Estimated by a model fitted to DFT

| Crystal | Space group | System | Method | Remark | Result |
|---|---|---|---|---|---|
| cubic Y2O3 | - | Zn_{Y}-Ge_{Y} associate | ML-predicted DFT-HSE06 | - | pairing energy ((Ge_{Y}–Zn_{Y})[0] from Ge_{Y}[+] + Zn_{Y}[-], isolated defects minus complex) 0.71 eV |
| zinc-blende GaSb | - | Li_{i}-N_{Sb} associate | ML-DFT-HSE06 | - | pairing energy ((N_{Sb}–Li_{i})[+] from N_{Sb}[0] + Li_{i}[+], isolated defects minus complex) -0.03 eV |
| baddeleyite (ZrO2) | - | Ge_{Zr}-Ba_{Zr} associate | estimated DFT-HSE06 | - | pairing energy ((Ba_{Zr}–Ge_{Zr})[+] from Ba_{Zr}[+] + Ge_{Zr}[0], isolated defects minus complex) 1.41 eV |
| HfZrO4 | Pc | V_{Zr}-Na_{Zr} associate, chemically ordered alloy | ML-estimated DFT-HSE06 | - | pairing energy ((Na_{Zr}–V_{Zr})[3-] from Na_{Zr}[3-] + V_{Zr}[0], isolated defects minus complex) 1.07 eV |
| rutile (TiO2) | - | P_{O}-La_{Ti} associate | estimated DFT-HSE06 | - | pairing energy ((La_{Ti}–P_{O})[2-] from La_{Ti}[-] + P_{O}[-], isolated defects minus complex) -0.27 eV |
| sinoite (Si2N2O) | - | Ni_{i}-Cu_{i} associate | ML-predicted DFT-HSE06 | shallow levels aren't counted | triple donor level (2+/3+) above E_v 0.15 eV |
| diamond-cubic Ge | Fd-3m | In_{Ge}-Ag_{Ge} associate | surrogate DFT-HSE06 | shallow levels aren't counted | acceptor level (-/0) above E_v 0.19 eV |
| BAs | F-43m | Cu migration by the interstitial mechanism, zinc-blende, charge -1 | ML-predicted DFT-r2SCAN | - | migration barrier 1.17 eV |